Surrogate-model predictions

At the ML-HSE06 level, Ga substituting for Zr beside B replacing a Zr atom in monoclinic ZrO2 shows a binding energy with pair and constituents neutral of 1.34 eV.